Surrogate-model predictions

Calculations on PdTe2(0001) (P-3m1) on a VB(010) (Cmcm) substrate with ML-estimated r²SCAN+rVV10 yield a work of separation of 2.8 J/m².
Calculations on NiSb2(110) (Pnnm) on a MgAl2O4(100) (Fd-3m) substrate with ML-estimated r²SCAN+rVV10 (remark: this method failed a lab check: work of separation) yield a work of separation of 1.2 J/m².
Calculations on Nb3Ge(110) (Pm-3n) on a VNi3(001) (I4/mmm) substrate with ML-estimated r²SCAN+rVV10 yield a work of separation of 4.5 J/m².
Calculations on Ni2In3(10-10) (P-3m1) on a ThO2(110) (Fm-3m) substrate with ML-estimated r²SCAN+rVV10 (remark: this method failed a lab check: work of separation) yield a work of separation of 0.9 J/m².
With ML-estimated r²SCAN+rVV10, we obtain for Pd4Se(100) (P-421c) on a KO(110) (Cmce) substrate (remark: this method failed a lab check: work of separation) a work of separation of 1.1 J/m².
Calculations on VB(010) (Cmcm) on a LaZn5(11-21) (P6/mmm) substrate with ML-estimated r²SCAN+rVV10 yield a work of separation of 3.5 J/m².
Calculations on ZnSe2(100) (Pa-3) on a CdTe(100) (F-43m) substrate with ML-estimated r²SCAN+rVV10 yield a work of separation of 0.5 J/m².
With ML-estimated r²SCAN+rVV10, we obtain for RuB2(110) (Pmmn) on a Mg(10-11) (P63/mmc) substrate a work of separation of 2.6 J/m².
Calculations on P-31c Ti3O(10-11) on Pnma IrSi(101) with ML-estimated r²SCAN+rVV10 yield a work of separation of 4.4 J/m².
Calculations on F-43m NbRuSb(110) on P-4m2 InGaSb2(112) [zincblende (110)] with ML-estimated r²SCAN+rVV10 yield a work of separation of 2.1 J/m².
With ML-estimated r²SCAN+rVV10, we obtain for Pt(111) (Fm-3m) on a Pt3Ge(211) (I4/mcm) substrate a work of separation of 3.3 J/m².
With ML-estimated r²SCAN+rVV10, we obtain for PtCoO2(01-12) (R-3m) on a PdAs2(110) (Pa-3) substrate a work of separation of 1.7 J/m².
With ML-estimated r²SCAN+rVV10, we obtain for LiTl(100) (Pm-3m) on a PdSi(101) (Pnma) substrate a work of separation of 2 J/m².
Calculations on NdCd(100) (Pm-3m) on a MgO(100) (Fm-3m) substrate with ML-estimated r²SCAN+rVV10 (remark: this method failed a lab check: work of separation) yield a work of separation of 0.8 J/m².
With ML-estimated r²SCAN+rVV10, we obtain for TbHg(110) (Pm-3m) on a Ni2Ge(001) (Pnma) substrate a work of separation of 3.5 J/m².
Calculations on C2/m Ni3Sn4(001) on I41/a BaMoO4(001) with ML-estimated r²SCAN+rVV10 (remark: this method failed a lab check: work of separation) yield a work of separation of 0.6 J/m².